These calculated values have been blurred a little, so none is exact

When a defect pair of tin at the hafnium position and aluminum at the hafnium position in monoclinic HfO2 is calculated with approximate HSE06, the (0/−) defect level above the top of the valence band is 0.8 eV.